Machine-learning estimates, not calculations

Compound  System  Method  Binding energy (positive if they attract) (N_O(-1) + Co_i(0) → N_O–Co_i(-1)) [eV]
baddeleyite-type hafnia  complex of a substitutional nitrogen impurity at the oxygen site and cobalt at an interstitial site  surrogate HSE06  0.25